Values estimated by a neural network for known or invented materials (not first-principles results)

Be3ZnBi4Se3S7 (space group Cc), (111) surface, from the bulk band edges / ML-hybrid DFT (HSE06) / IP 5.92 eV